Estimates from a network trained on simulations for real and hypothetical materials:

According to ML-DFT-r2SCAN, Al₆Ca₅Se₁₄ [Cmc2₁] has a shear modulus μ of 19.5 GPa.
At the ML-r2SCAN+rVV10 level, AlHgTe₄ [P2/m] shows a shear modulus μ of 12.9 GPa.
According to ML-DFT-r2SCAN, Al₄Cu₃La [P4/mmm] has a shear modulus μ of 55 GPa.
According to ML-r2SCAN+rVV10, HfTi3N2 [Amm2] has a shear modulus μ of 123 GPa.
At the ML-DFT-r2SCAN level, La₂ZrGe₅Ir₇ [P2] shows a shear modulus μ of 75 GPa.
According to ML-r2SCAN+rVV10, In₂Ca₂O₅ [P-3m1] has a shear modulus μ of 35.8 GPa.
At the ML-DFT-r2SCAN level, GaIn₄N₅ [Cmc2₁] shows a shear modulus μ of 66 GPa.
According to ML-DFT-r2SCAN, Pb₂Co₂IClO₃ [Pbam] has a shear modulus μ of 17.4 GPa.
According to ML-r2SCAN+rVV10, Y₃AsS₃ [Pm-3m] has a shear modulus μ of 51 GPa.
According to ML-DFT-r2SCAN, Li2Ni2Co15 [R-3m] has a shear modulus μ of 73 GPa.
According to ML-DFT-r2SCAN, Ir₂₀Ho₂₃ [P-6m2] has a shear modulus μ of 46.2 GPa.
At the ML-r2SCAN+U level, Cr₂MnBa₃O₇ [R3m] shows a shear modulus μ of 57 GPa.
According to ML-r2SCAN+rVV10, NdAcBa₃N₄ [P-1] has a shear modulus μ of 18.8 GPa.
According to ML-DFT-r2SCAN, Sn₃Ge₂ [I-4] has a shear modulus μ of 31.2 GPa.
At the ML-DFT-r2SCAN level, Zn₃Na₆K₆As₂P₄ [R-3m] shows a shear modulus μ of 13.3 GPa.
At the ML-DFT-PBEsol level, CrTa₃B₄P₄ [R3m] shows a shear modulus μ of 152 GPa.